Estimated by a model fitted to DFT

rubidium calcium fluoride (110) on silver aluminum telluride (110) / estimated r²SCAN+rVV10 / work of separation: 0.87 J/m^2
molybdenum(110) on tantalum trisulfide (10-2) / estimated r²SCAN+rVV10 / work of separation: 2.51 J/m^2
YGe(010) on Cu3Sn(001) / estimated r²SCAN+rVV10 / work of separation: 2.21 J/m^2
Zr3GeO8(103) on calcium metaantimonate (11-20) / estimated r²SCAN+rVV10 / work of separation: 2.23 J/m^2
Pt3Ge(112) on zinc germanium phosphide (110) / estimated r²SCAN+rVV10 (remark: this method failed a lab check: work of separation) / work of separation: 2.39 J/m^2
potassium hydride (100) on indium arsenide (100) / estimated r²SCAN+rVV10 / work of separation: 0.55 J/m^2
zinc diselenide (100) on boron phosphide (100) / estimated r²SCAN+rVV10 / work of separation: 2.54 J/m^2
Fm-3m TaC(100) on R-3m CaCN2(01-12) / estimated r²SCAN+rVV10 (remark: this method failed a lab check: work of separation) / work of separation: 0.86 J/m^2
I41/amd Sn(100) on Fmmm Cs2P3(001) / estimated r²SCAN+rVV10 (remark: this method failed a lab check: work of separation) / work of separation: 0.26 J/m^2
CuPd(110)/lithium niobate-structured lithium tantalate (11−20) stack / estimated r²SCAN+rVV10 (remark: this method failed a lab check: a work of adhesion's change between two substrates) / work of separation: 1 J/m^2
Sr2PdO3(001) on titanium dioxide (110) (P42/mnm) / estimated r²SCAN+rVV10 / work of separation: 0.72 J/m^2
calcium metaniobate (100) on AlInN2(100) [wurtzite (11-20)] / estimated r²SCAN+rVV10 / work of separation: 1.09 J/m^2
Im-3m Ta(110) on Fddd RuAl2(001) / estimated r²SCAN+rVV10 (remark: this method failed a lab check: work of separation) / work of separation: 4.29 J/m^2
niobium(111) on tetragonal yttrium disilicide (001) / estimated r²SCAN+rVV10 / work of separation: 4.09 J/m^2
Ba2HfS4(001) on zinc aluminum selenide (100) / estimated r²SCAN+rVV10 / work of separation: 0.2 J/m^2
zirconium(0001)/ilmenite-structured magnesium titanate (10−14) stack / estimated r²SCAN+rVV10 (remark: this method failed a lab check: a work of adhesion's change between two substrates) / work of separation: 2.06 J/m^2